These calculated values have been blurred a little, so none is exact

monoclinic HfO2, interstitial F with Nb at a site normally held by Hf as its nearest neighbour by approximate HSE06 (remark: Nb_Hf–F_i can rearrange into a lower defect; F_i can rearrange into a lower defect) -> association energy for Nb_Hf(+1) + F_i(-1) → Nb_Hf–F_i(0) 0.38 eV